ML-r2SCAN+rVV10 with HSE06 band edges gives the 1T-TaSe2–Bi2Se3 monolayer interface (remark: this method failed a lab check) an n-SBH of -0.38 eV.
ML-r2SCAN predicts that the dilute limit of Ge doping in iridium (Ir) (Fm-3m) has a solution energy referenced to the solute's elemental chemical potential of 0.46 eV.